Surrogate-model predictions

surrogate HSE06 hybrid DFT predicts that the complex formed by a chlorine interstitial and a substitutional gold atom in diamond cubic silicon (Fd-3m, #227) (remark: shallow levels aren't counted) has a (+1/0) CTL above the VBM of 0.28 eV.
ML-estimated HSE06 hybrid DFT predicts that the complex formed by a hydrogen interstitial and aluminum-site potassium in alpha-aluminum oxide (remark: shallow levels aren't counted) has a (-1/-3) CTL above the VBM of 6.58 eV.
surrogate HSE06 hybrid DFT predicts that interstitial F next to interstitial N in monoclinic ZrO2 (P21/c) (remark: shallow levels aren't counted) has a (-2/-3) CTL above the VBM of 3.86 eV.
surrogate HSE06 hybrid DFT predicts that the complex formed by a lithium interstitial and the arsenic vacancy in zinc blende gallium arsenide (remark: shallow levels aren't counted) has a (+2/0) CTL above the VBM of 0.52 eV.
estimated HSE06 hybrid DFT gives the complex formed by a manganese interstitial and hafnium-site lutetium in HZO (HfZrO₄) (Pc, #7) (an ordered alloy) (remark: shallow levels aren't counted) a (+1/0) CTL above the VBM of 2.97 eV.
ML-predicted HSE06 hybrid DFT predicts that the complex formed by hafnium-site zirconium and hafnium-site niobium in m-hafnia (remark: shallow levels aren't counted) has a (+1/0) CTL above the VBM of 3.75 eV.
ML-estimated HSE06 hybrid DFT gives the complex formed by silicon-site gallium and silicon-site silver in α-quartz silica (remark: shallow levels aren't counted) a (-3/-4) CTL above the VBM of 5.18 eV.